crystal & symmetry & method & remark & highest Γ-point phonon frequency [cm⁻¹] \\
\hline
NbSr$_{3}$Rb$_{2}$F$_{19}$ & #36 & ML-r2SCAN meta-GGA & without LO-TO splitting & 664 \\